In place of calculations or measurements, all entries below give a machine-learned model's estimate of what the named method would yield. Some random noise has been added.

The short answer is that the estimated r²SCAN impurity-modified work of separation for Cu3Au(111) in contact with SrO(001) across an interface containing 1/3 ML of H (remark: not checked against measurements) is 0.78 J m⁻².
The impurity-modified work of separation that estimated r²SCAN assigns to Ag(111) on SrO(001) with Mn at a dose of 3.8e14 cm^-2 trapped beneath the film (remark: not checked against measurements) is 1.0 J m⁻².
With the estimated r2SCAN+rVV10 functional, the relaxed separation energy per unit area for Ag(111) bonded to RuO2(110) with an amount of S equivalent to 3/4 ML in between (remark: this method has passed no lab check, and failed one on pairs that react) works out to 0.94 J m⁻².
Going by estimated r2SCAN+rVV10, the work of adhesion (energy per area to part the interface into relaxed surfaces, leaving the impurity where the energy is lower) for Cr(110) on rock salt-structured TaN(110) with F at an areal density of 6.1 nm^-2 where the two meet (remark: this method has passed no lab check, and failed one on pairs that react) should be 1.1 J m⁻².
If estimated r2SCAN+rVV10 is used for a layer of CuZn(110) on a substrate of N-ended tungsten carbide-structured TaN(0001) with H at 4.0 atoms per nm² sandwiched between them (remark: this method has passed no lab check, and failed one on pairs that react), the resulting work of separation (relaxed, with the impurity staying on whichever surface gives the lower energy) is 1.6 J m⁻².
The relaxed interfacial work of separation for Ti2N(111) covered first with 8.6e14 atoms/cm² of N and then with Ta(110) (remark: this method has passed no lab check, and failed one on pairs that react), according to estimated r2SCAN+rVV10, is 3.3 J m⁻².
